Approximate values from a learned model for materials that may not exist.

Task: estimate the ML-r2SCAN+rVV10 with HSE06 band edges result for the ZrSiSe–single-layer PdS2 interface (remark: this method failed a lab check).
Answer: φBn 0.92 eV

Q: What does ML-r2SCAN+rVV10 with HSE06 band edges give for monolayer α-In2Se3 (octahedral In down) on Au(111) (remark: this method failed a lab check)?
A: The φBn is -0.43 eV.

Q: What does ML-r2SCAN+rVV10 with HSE06 band edges give for the TaS2–single-layer BiOBr interface (remark: this method failed a lab check)?
A: The φBn is 1.23 eV.

Q: What does ML-r2SCAN+rVV10 with HSE06 band edges give for the Au(111)–single-layer WSe2 interface (remark: this method failed a lab check)?
A: The φBn is 0.93 eV.

Task: estimate the ML-r2SCAN+rVV10 with HSE06 band edges result for the Ti(10-11)–single-layer GaTe interface (remark: this method failed a lab check).
Answer: φBn 0.97 eV

Q: What does ML-r2SCAN+rVV10 with HSE06 band edges give for the HfSiS–single-layer SnS interface (remark: this method failed a lab check)?
A: The φBn is 1.60 eV.

Q: What does ML-r2SCAN+rVV10 with HSE06 band edges give for the PdTe2–single-layer phosphorene interface (remark: this method failed a lab check)?
A: The φBn is 0.79 eV.

Q: What does ML-r2SCAN+rVV10 with HSE06 band edges give for the Pb(100)–single-layer Bi2Se3 interface (remark: this method failed a lab check)?
A: The φBn is -0.82 eV.

Q: What does ML-r2SCAN+rVV10 with HSE06 band edges give for the TiS2–single-layer PdS2 interface (remark: this method failed a lab check)?
A: The φBn is 1.59 eV.

Q: What does ML-r2SCAN+rVV10 with HSE06 band edges give for monolayer arsenene on VTe2 (remark: this method failed a lab check)?
A: The φBn is 1.19 eV.

Task: estimate the ML-r2SCAN+rVV10 with HSE06 band edges result for the MoSi2(110)–single-layer GaTe interface (remark: this method failed a lab check).
Answer: φBn 0.49 eV

Q: What does ML-r2SCAN+rVV10 with HSE06 band edges give for the Co(0001)–single-layer antimonene interface (remark: this method failed a lab check)?
A: The φBn is 0.79 eV.